# Predictions of a model fitted to DFT for real and hypothetical materials (not first-principles results)

ML-r2SCAN+rVV10 gives Ti(0001) on tungsten carbide-type MoC(101̄0) (remark: this method failed a lab check) an ideal work of separation of 6.2 J m⁻².
ML-r2SCAN+rVV10 gives Co(0001) on B-ended aluminium diboride-type ScB₂(112̄1) (remark: this method failed a lab check) an ideal work of separation of 4.5 J m⁻².
ML-r2SCAN+rVV10 predicts that Ga(010) on lithium niobate-type LiNbO₃(112̄0) (remark: this method failed a lab check) has an ideal work of separation of 0.8 J m⁻².
ML-r2SCAN+rVV10 predicts that Na(110) on YAlO3(010) (orthorhombic perovskite structure) (remark: this method failed a lab check) has an ideal work of separation of 1.7 J m⁻².
ML-r2SCAN+rVV10 gives Pd(001) on Al-ended γ-LiAlO2-type LiAlO₂(101) (remark: this method failed a lab check) an ideal work of separation of 1.5 J m⁻².
ML-r2SCAN+rVV10 predicts that Mo(110) on fluorite-type SrF₂(110) (remark: this method failed a lab check) has an ideal work of separation of 0.6 J m⁻².
ML-r2SCAN+rVV10 gives CoAl(110) on B-ended aluminium diboride-type ScB₂(112̄1) (remark: this method failed a lab check) an ideal work of separation of 4.0 J m⁻².
ML-r2SCAN+rVV10 predicts that Rh(111) on shcherbinaite-type V₂O₅(001) (remark: this method failed a lab check) has an ideal work of separation of 1.0 J m⁻².
ML-r2SCAN+rVV10 gives CoAl(110) on SiO₂(110) (rutile type) (remark: this method failed a lab check) an ideal work of separation of 1.1 J m⁻².
ML-r2SCAN+rVV10 gives Fe(110) on β-YF3-type YF₃(010) (remark: this method failed a lab check) an ideal work of separation of 0.6 J m⁻².
ML-r2SCAN+rVV10 predicts that CuAu(101) on CaO(001) (rock salt structure) (remark: this method failed a lab check) has an ideal work of separation of 0.9 J m⁻².
ML-r2SCAN+rVV10 predicts that TiN(001) on HfO₂(001) (baddeleyite type) (remark: this method failed a lab check) has an ideal work of separation of 1.4 J m⁻².
ML-r2SCAN+rVV10 gives Al(001) on Pd-ended delafossite-type PdCoO₂(0001) (remark: this method failed a lab check) an ideal work of separation of 5.5 J m⁻².
ML-r2SCAN+rVV10 gives Co(0001) on anti-rutile-type Ti₂N(101) (remark: this method failed a lab check) an ideal work of separation of 3.4 J m⁻².
ML-r2SCAN+rVV10 gives Sn(100) on bismite-type Bi₂O₃(010) (remark: this method failed a lab check) an ideal work of separation of 0.5 J m⁻².
ML-r2SCAN+rVV10 gives Al(111) on CaWO4(001) (scheelite structure) (remark: this method failed a lab check) an ideal work of separation of 0.6 J m⁻².
ML-r2SCAN+rVV10 gives Co(0001) on ZnWO4(010) (wolframite structure) (remark: this method failed a lab check) an ideal work of separation of 1.1 J m⁻².
ML-r2SCAN+rVV10 predicts that Bi(0001) on spinel-type MgGa₂O₄(001) (remark: this method failed a lab check) has an ideal work of separation of 0.4 J m⁻².
ML-r2SCAN+rVV10 predicts that Sc(0001) on Al₂O₃(100) (β-gallia type) (remark: this method failed a lab check) has an ideal work of separation of 1.0 J m⁻².
ML-r2SCAN+rVV10 gives Y(0001) on ZrSi(210) (FeB structure) (remark: this method failed a lab check) an ideal work of separation of 2.7 J m⁻².
ML-r2SCAN+rVV10 gives Hf(0001) on Pd-ended delafossite-type PdCoO₂(0001) (remark: this method failed a lab check) an ideal work of separation of 6.2 J m⁻².
ML-r2SCAN+rVV10 gives Ag(111) on B-ended rhombohedral MoB2-type MoB₂(0001) (remark: this method failed a lab check) an ideal work of separation of 2.3 J m⁻².
ML-r2SCAN+rVV10 predicts that AgMg(110) on FeB-type HfSi(111) (remark: this method failed a lab check) has an ideal work of separation of 2.1 J m⁻².
ML-r2SCAN+rVV10 predicts that Al(001) on pseudobrookite-type Ta₃N₅(110) (remark: this method failed a lab check) has an ideal work of separation of 1.4 J m⁻².